Machine-learning estimates, not calculations

We ran estimated HSE06 on In at a site normally held by Ga paired with a vacancy on the N sublattice at nearest-neighbour distance in wurtzite GaN (space group P63mc) (remark: shallow levels aren't counted) and found that its transition level above valence band (+3/+2) is 0.16 eV.